Output of a DFT surrogate (not calculations):

the AlGaN2(000-1)/ZrIr2 interface was studied in ML-r²SCAN, where its interfacial energy equals 1.2 J/m². Within ML-r²SCAN, the Si(111)/TiPdGe interface, with interfacial Cl is found to have an interfacial energy of 0.2 J/m². Within ML-r²SCAN, Gd2Mo3O12 (P-421m) (remark: without LO-TO splitting) is found to have an ω_max(Γ) of 987 1/cm. Within ML-r²SCAN, RhZnCu (#47) is found to have a plasma frequency of 5.1 eV.